{"compound": "InGa2N3", "space_group": "Cmc21", "system": "Cu(i)", "method": "ML-r2SCAN with HSE06 band edges", "remark": "further charges may be stable", "(0/+1) charge transition level above the VBM [eV]": 2.2}
{"compound": "Be3Zn on amorphous HfO2 with 7 O/nm² between them", "method": "ML-DFT (r2SCAN)", "remark": "a learned potential made the glass; this method failed a lab check", "WF_eff [eV]": 3.6}
{"compound": "ScRh on InGaP2(110)", "method": "ML-DFT (r2SCAN)", "interface energy E_int [J/m²]": 0.2}
{"compound": "WSi2 (001) with a W (110) overlayer", "method": "ML-r2SCAN+rVV10", "remark": "this method failed a lab check", "ideal work of separation [J/m²]": 4.9}